None of the values below was calculated or measured; each is a machine-learned estimate of what the named method would yield. Some random noise has been added.

Surrogate r2SCAN+rVV10 predicts the interfacial work of separation (both surfaces relaxed, impurity retained by the one that binds it more strongly) for Bi(0001) in contact with MnP-type PtSi(111) across an interface containing Cl at a dose of 5.3e14 cm^-2 (remark: this method has passed no lab check, and failed one on pairs that react) to be 0.6 J/m2.
Using surrogate r2SCAN, we find that the segregation energy (energy change on moving the dopant from inside the semiconductor to its most stable interface site) for P substituting for Ge located at the Ge(001)/CaGe boundary (remark: an idealized interface) is about -1.32 eV.
For Pt(111) deposited over 3.0 S atoms per square nanometre on Li2SiO3(100) (lithium metasilicate structure) (remark: this method failed a lab check: a work of adhesion's change between two substrates), surrogate r2SCAN+rVV10 gives the relaxed separation work as 0.35 J/m².
With exchange and correlation described by surrogate r2SCAN+rVV10, the relaxed separation work for the Ti(0001)/Bi2O3(-101) (bismite structure) interface after the addition of Ti at an areal density of 11.6 nm^-2 (remark: this method failed a lab check: a work of adhesion's change between two substrates) is 3.36 J/m2.
The bulk-to-interface transfer energy (dopant energy at the best interface site minus that in the semiconductor) that surrogate r2SCAN assigns to an extra Cu atom between lattice sites placed at the amorphous Si0.7Ge0.3O2-on-Si(001) interface (remark: an idealized interface; a learned potential made the glass) is about -0.74 eV.
Here the pair binding energy for Sc at an interstitial site and a substitutional vanadium atom in adjacent positions in the silicon lattice (remark: all defects neutral) is given by surrogate HSE06 as 1.85 eV.
Based on surrogate HSE06, the interstitial trapping energy (energy before capture minus energy after, neutral charge states throughout) for the dopant-decorated vacancy In2V in silicon with the Au interstitial attached is estimated at about 3.9 eV.
Note that the surrogate r2SCAN+rVV10 relaxed interfacial work of separation for Ir(001) bonded to VN(110) (rock salt structure) with N at a dose of 6.3e14 cm^-2 in between (remark: this method has passed no lab check, and failed one on pairs that react) is 2.8 J/m2.
The pair stabilization energy (energy saved by combining two neutral defects into a neutral complex) obtained with surrogate HSE06 for interstitial Zr and Te on the O sublattice in adjacent positions in the bixbyite Y2O3 lattice is about 0.7 eV.
